## Hf3Ir2Au3 (P-62m, #189)
ML-r2SCAN results
Debye temperature: 257 K